A fitted model's guesses for materials that may not exist (not first-principles results):

[ML-DFT (r2SCAN)] AgSn2Bi2PdO2 (C2/m): predicted E_gap = 0.0 eV
[ML-DFT (r2SCAN)] PtCo6ScMg4 (Immm): plasma frequency = 3.9 eV
[ML-DFT (r2SCAN)] Sc2Cu8SiSn (P6mm): plasma frequency = 2.7 eV
[ML-r2SCAN+rVV10] MgRb6CsI9Cl12 (P-1): electron band mass = 1.9 m0
[ML-DFT (r2SCAN)] AgRhMo2O8 (P-3m1): compression modulus = 61 GPa
[ML-DFT (r2SCAN)] Si3BO4 (P21/c), (110) surface: surface energy per unit area = 0.6 J/m^2
[ML-HSE06 with spin–orbit coupling] Hg0.3125Mg0.6875Se0.8125Te0.1875/Al0.625Ga0.375As0.4375Sb0.5625 on In0.9625Ga0.0375P(001) (remark: this method failed a lab check): conduction-band edge of Al0.625Ga0.375As0.4375Sb0.5625 above that of Hg0.3125Mg0.6875Se0.8125Te0.1875 = 0.9 eV
[ML-DFT (r2SCAN)] CuMoO4·H2O (P-1): shear modulus = 26 GPa
[ML-r2SCAN on a learned potential's paths] NpCa2NaO6 (R3), Na_{i} diffusion, ion charge: 2, path: the easiest: barrier height for migration = 0.3 eV
[ML-DFT (r2SCAN)] Rh2Sb/InAs(110) Schottky junction: interfacial energy = 0.4 J/m^2
[ML-r2SCAN+rVV10] C5H6Ag3Cl (P-1): electron band mass = 0.9 m0
[an ML model of a dielectric-dependent hybrid with spin–orbit coupling] β-(Al0.25Ga0.75)2O3/β-Al0.25In0.25Ga1.5O3 heterojunction (substrate: β-AlGaO3(−201)) (remark: this method failed a lab check): conduction-band edge of β-Al0.25In0.25Ga1.5O3 above that of β-Al0.5Ga1.5O3 = -0.3 eV
[ML-r2SCAN+rVV10] amorphous Hf61P31Pb8 oxide (remark: a learned potential made the glass): material density = 6.8 g/cc
[ML-DFT (r2SCAN)] TlTiLi3N4O14 (P31m), (11-20) surface plane: valence band maximum below the vacuum level = 7.1 eV
[ML-r2SCAN+rVV10 with HSE06 band edges] P-3m1 Ag2BaS2(0001)/Pna21 ZnGeN2(010) interface: valence-band edge of Ag2BaS2 above that of ZnGeN2 = 0.4 eV
[ML-DFT (r2SCAN)] Cu8SbSi2 (C2/m): shear modulus = 41 GPa
[ML-r2SCAN and r2SCAN+rVV10] Zn4CaS5 (P213): optical permittivity ε_opt = 5.1
[ML-r2SCAN+rVV10] single-layer PdS2/Os(0001): work of separation without relaxation = 2.8 J/m^2
[ML-r2SCAN+rVV10] C16H8F3NS3 (P21): electron band mass = 6 m0
[ML-DFT (r2SCAN)] In5La6Ge (Cmmm), (131) surface plane: workfunction = 3.2 eV
[ML-hybrid DFT (HSE06)] ZnMg3Ba2As4 (P-3m1), (10-11) surface plane, from the bulk band edges: valence band maximum below the vacuum level = 3.8 eV
[ML-r2SCAN+rVV10] bilayer of RbRe2O4Cl7 (remark: this method failed a lab check): interfacial work of separation = 0.22 J/m^2
[ML-r2SCAN+rVV10] single-layer antimonene/Au(111): work of separation without relaxation = 0.9 J/m^2
[ML-r2SCAN+rVV10] RuP4Se5Cl5 (P-1): effective mass of a hole (m*h) = 6 m0
[an ML model of the study of adsorption in HSE06 (starting from r2SCAN's structures)] InCs2Cl5 (P4/mmm), (100) surface plane: HSE06 ΔE_ads(H) = 1.2 eV
[ML-hybrid DFT (HSE06)] SrScAgS4 (P4122): predicted E_gap = 1.0 eV
[ML-r2SCAN+rVV10] TiBaCs2S5 (P21), (101) surface plane: surface energy per unit area = 0.3 J/m^2
[ML-DFT (r2SCAN)] Zn3V2O8 (trizinc divanadate) (R-3m), at 300 K: κL (isotopically pure) = 3 W m-1 K-1
[ML-HSE06 on a learned potential's paths] scheelite-type zirconium orthogermanate, Zr_{i} diffusion, ion charge: 4, path: the easiest: barrier height for migration = 3.3 eV
[ML-r2SCAN+rVV10] V4HfS8 (P63/mmc), (10-12) surface plane: surface energy per unit area = 1.0 J/m^2
[an ML model of the study of adsorption in HSE06+D4 (starting from r2SCAN's structures)] CuMg4Sc (P-62m), (11-20) surface plane: ΔE_ads(CO) at the HSE06-D4 level = -2.0 eV
[ML-DFT (r2SCAN)] YAs2Ge2 (I4/mmm), (301) surface plane: surface energy per unit area = 0.5 J/m^2